crystal & symmetry & case & method & remark & result \\
\hline
CrOV$_{3}$ & Pm-3m, No. 221 & - & ML-r²SCAN+rVV10 & - & bulk modulus B 168 GPa \\
Ag$_{3}$F$_{14}$Sb$_{3}$Zn & P2$_{1}$, No. 4 & - & ML-TASK & - & predicted band-gap energy 4.49 eV \\
OSc & P6$_{3}$/mmc, No. 194 & (10-10)-oriented surface & an ML model of the study of adsorption in HSE06+D4 (starting from r²SCAN+rVV10's structures) & - & HSE06+D4 adsorption energy of sulfur -3.44 eV \\
Bi$_{2}$Ca$_{3}$In$_{3}$Pd & Immm, No. 71 & (011)-oriented surface & an ML model of the study of adsorption in HSE06+D4 (starting from r²SCAN's structures) & - & HSE06+D4 adsorption energy of sulfur -1.63 eV \\
Ba6Co4Bi3O16 & Amm2 & - & ML-r²SCAN+U & - & effective mass of a hole (m*$_{h}$) 3.7 m0 \\
Mg$_{2}$O$_{6}$WZn & R3, No. 146 & - & ML-DFT-r2SCAN & - & electron effective mass 2.56 m0 \\
SrPt2Al5 & Immm & - & ML-DFT-r2SCAN & - & ΔH$_{f}$ -0.88 eV/atom \\
PdBr2 & P21/c & - & ML-DFT-r2SCAN & - & predicted band-gap energy 1.05 eV \\
GeHgS$_{2}$ & I-42d, No. 122 & T = 300 K & ML-r²SCAN+rVV10 & - & lattice thermal conductivity without isotope scattering 0.51 W m-1 K-1 \\
Co$_{2}$Fe$_{5}$Rh$_{7}$ & P2/m, No. 10 & (102)-oriented surface & ML-DFT-r2SCAN & - & work function Φ 4.58 eV \\
Ag & P6$_{3}$/mmc, No. 194 & single chromium impurity atom & ML-DFT-r2SCAN & - & solution energy relative to the elemental solute 0.75 eV \\
CsSe$_{2}$Tm & R-3m, No. 166 & V$_{Se}$, under the most favorable growth conditions for the defect & ML-r²SCAN+rVV10 with HSE06 band edges & further charges may be stable & E$_{form}$ (E$_{F}$ at midgap) -0.19 eV \\
junction between Ge and In$_{x}$Ga$_{1-x}$P (x = 0.5625) grown on GaP(110) & - & - & ML-HSE06 with spin–orbit coupling & this method failed a lab check & conduction band offset E$_{c}$(In$_{0.5625}$Ga$_{0.4375}$P) − E$_{c}$(Ge) 0.16 eV \\
a-HfO$_{2}$–largely disordered MoLa interface, with 7 O/nm² at the interface & - & - & ML-DFT-r2SCAN & a learned potential made the glass; this method failed a lab check & effective workfunction Φ$_{eff}$ 3.27 eV \\
C$_{28}$H$_{46}$Pb & P-1, No. 2 & - & ML-r²SCAN+rVV10 & - & electron effective mass 3.2 m0 \\
O$_{13}$Pb$_{4}$Sn$_{2}$Y$_{2}$ & Imm2, No. 44 & - & ML-DFT-HSE06 & - & predicted band-gap energy 1.65 eV \\